Compound	Symmetry	Case	Functional	Remark	Result
monoclinic Sr2EuMgZn3	C2/m	-	ML-DFT-r2SCAN	-	bulk resistivity at room temperature 60 μΩ·cm
stack with a mixed oxide of praseodymium (75%) and gadolinium (25%) between amorphous SiO2 and amorphous HfO2	-	-	ML-DFT-r2SCAN	a learned potential made the glass; this method failed a lab check; the HfO2 is largely crystalline	ΔVth -0.58 V
monoclinic BaZnSbTe4	P21/c	(110) surface, from the bulk band edges	ML-r²SCAN+rVV10	-	ionisation energy 4.9 eV
tetragonal Nb2MnB2	P4/mbm	-	ML-DFT-PBEsol	-	bulk resistivity at room temperature 34 μΩ·cm
orthorhombic HfSn2W6	C2221	W diffusion via vacancies, path: the easiest	ML-r²SCAN on a learned potential's paths	-	migration barrier Em 2.5 eV
crystalline Mo3TaN4–a-HfSiO4 interface, with 7 O/nm² at the interface	-	-	ML-DFT-r2SCAN	a learned potential made the glass; this method failed a lab check	gate electrode EWF 5.6 eV
amorphous silicon tantalum scandium oxide (Ta/(Si+Ta+Sc) = 0.28, Sc/(Si+Ta+Sc) = 0.2)	-	-	ML-DFT-r2SCAN	a learned potential made the glass	form. energy -3.1 eV atom⁻¹
TaB2/diamond(111) contact	-	-	ML-r²SCAN with HSE06 band edges	this method failed a lab check	Schottky barrier Φn 4.4 eV
hexagonal LiPd(10-11)/hexagonal WS2(0001) contact	-	-	ML-r²SCAN+rVV10 with HSE06 band edges	this method failed a lab check	Schottky barrier Φn 0.5 eV
orthorhombic Be2TaN3	Cmcm	-	ML-DFT-r2SCAN	-	high-frequency dielectric constant ε∞ (r2SCAN) 6.8
orthorhombic ZrPb2	Cmmm	(100) surface	an ML model of the study of adsorption in HSE06 (starting from r²SCAN's structures)	-	HSE06-calculated oxygen adsorption energy ΔE_O -1.4 eV
a-Se-Ga-Te (11 at.% Ga and 4 at.% Te, balance Se)	-	-	ML-r²SCAN+D3	a learned potential made the glass	form. energy -0.1 eV atom⁻¹
orthorhombic Sc4CaP5	Immm	(001) surface	ML-DFT-r2SCAN	-	WF 4.5 eV
PtB	P42/nmc	(112) surface	an ML model of the study of adsorption in HSE06+D4 (starting from r²SCAN's structures)	-	adsorption energy ΔE_H calculated with HSE06+D4 -0.7 eV
CaSnO3/Y0.5Bi0.5Al0.25Sc0.75O3 (substrate: Ba0.5Pb0.5TiO3(001))	-	-	an ML model of a dielectric-dependent hybrid+SOC	this method failed a lab check	valence band offset of CaSnO3 with respect to Y0.5Bi0.5Al0.25Sc0.75O3 -1.8 eV
MoO2F	P63/m	-	ML-r²SCAN+U+rVV10	-	heat of formation -2.1 eV atom⁻¹